# Estimates from a network trained on simulations (not first-principles results)

Calculations on monoclinic CdZr12MgSb4 (C2/m) with ML-DFT (r2SCAN) yield a cohesive energy including spin-orbit coupling of 4.9 eV/atom.
Calculations on tetragonal In2CuHf (P4/mmm) with ML-DFT (r2SCAN) yield a cohesive energy including spin-orbit coupling of 3.8 eV/atom.
With ML-r2SCAN+rVV10, we obtain for Y4Ag2SbSe (P2/m) a cohesive energy including spin-orbit coupling of 4.6 eV/atom.
Calculations on ScZrSn2 (P2/c) with ML-DFT (r2SCAN) yield a cohesive energy including spin-orbit coupling of 4.5 eV/atom.
With ML-DFT (r2SCAN), we obtain for triclinic TiTa3Zr3C3N3 (P1) a cohesive energy including spin-orbit coupling of 7.5 eV/atom.
Calculations on orthorhombic AgNi5Fe2 (Pbam) with ML-DFT (r2SCAN) yield a cohesive energy including spin-orbit coupling of 4.4 eV/atom.
With ML-DFT (r2SCAN), we obtain for cubic Ga16W7Ti6 (Fm-3m) a cohesive energy including spin-orbit coupling of 4.5 eV/atom.
With ML-DFT (r2SCAN), we obtain for monoclinic Ir2Cu4W (C2/m) a cohesive energy including spin-orbit coupling of 5.1 eV/atom.
Calculations on tetragonal Pt9Co2Nb (P4/mmm) with ML-DFT (r2SCAN) yield a cohesive energy including spin-orbit coupling of 5.5 eV/atom.
With ML-r2SCAN+rVV10, we obtain for monoclinic NiSnCs2Se4 (C2/c) a cohesive energy including spin-orbit coupling of 3.4 eV/atom.
Calculations on Mg6CuGe2Au (P3m1) with ML-DFT (r2SCAN) yield a cohesive energy including spin-orbit coupling of 2.8 eV/atom.
With ML-DFT (r2SCAN), we obtain for monoclinic PtCo2LiO6 (P2_1/c) a cohesive energy including spin-orbit coupling of 4.5 eV/atom.